Estimates, from a fitted model

For each compound: ML-estimated total thermal conductivity [W m⁻¹ K⁻¹]; ML-estimated bulk modulus B [gigapascals]
KAg3Se1.8S0.2 [C2/m]: 0.326 36.7
BeAl1.96Cr0.04O4: 25.2 239
Co3Nb8Pr6O32: 1.58 146
Zr3CrO6: 4.16 165
CrO2Zn: 6.0 142
AsCu3O4: 3.02 87
PrEr3S6: 1.51 78
Ca2O6SbTm: 3.12 151